{"formula": "melt-quenched amorphous In0.56Zn0.35Ga0.09O1.33", "xc": "ML-r²SCAN+rVV10", "remark": "a learned potential made the glass", "density (d) [g/cm^3]": 6.39}
{"formula": "melt-quenched amorphous S71Sb10Se19", "xc": "ML-r²SCAN+rVV10", "remark": "a learned potential made the glass", "density (d) [g/cm^3]": 2.93}
{"formula": "melt-quenched amorphous TiAlOxNy (Ti:Al = 61:39, O:N = 62:38)", "xc": "ML-r²SCAN+rVV10", "remark": "a learned potential made the glass", "density (d) [g/cm^3]": 3.79}
{"formula": "amorphous Ti95Ba5 oxynitride with 55% N", "xc": "ML-r²SCAN+rVV10", "remark": "a learned potential made the glass", "density (d) [g/cm^3]": 4.31}